Source of all values: a machine-learned model estimating the named method's output, not calculations or measurements. Some random noise has been added.

Surrogate HSE06 | a native O interstitial complexed with a Nb substitutional on Ga in beta-gallium(III) oxide (C2/m) | binding energy (positive if they attract) (between neutral defects) | 2.8 eV
The short answer is that the surrogate HSE06 binding energy for neutral defects (energy cost of separating the pair) for an interstitial W atom adjacent to a F vacancy defect in cubic calcium fluoride (CaF2) (Fm-3m) is 0.90 eV.
For substitutional B on the Hf site adjacent to vanadium in an interstitial position in orthorhombic HfO2 (Pca2_1), the surrogate HSE06 E_b for neutral defects (positive = bound) is 6.8 eV.
According to surrogate HSE06, the pair binding energy (neutral defects, isolated defects minus complex) for the complex formed by Al at an interstitial site and H at an interstitial site in rutile (TiO₂) equals about -0.04 eV.
According to surrogate HSE06, the binding energy E$_{b}$ (neutral defects, > 0 is attractive) for the Cu$_{Zr}$–V$_{O}$ pair in monoclinic ZrO$_{2}$ equals 5.8 eV.
Turning to a complex of a vacant zinc site and a germanium-for-zinc substitution in cubic zinc sulphide, the surrogate HSE06 binding energy of the complex for neutral defects (> 0 is attractive) amounts to about 4.3 eV.
Next is a Coᵢ-V_Si pair in HfSiO₄ (I4₁/amd), where surrogate HSE06 puts the Eb (neutral defects, energy released on pairing) at about 10.33 eV.
Within surrogate HSE06, the binding energy (positive if they attract) (between neutral defects) for the C–Hf complex (CN–HfN) in sinoite (Si2N2O) comes to 1.8 eV.
Evaluating the binding energy Eb (> 0 is attractive) for neutral defects for the vacancy–Li complex (V_Ge–Liᵢ) in α-quartz germanium dioxide (P3₁21) with surrogate HSE06 gives 4.9 eV.
Method: surrogate HSE06; property: complex binding energy (> 0 is attractive) for neutral pair from neutral constituents; structure: Sᵢ-Clᵢ in gallium antimonide; value: about 1.26 eV.
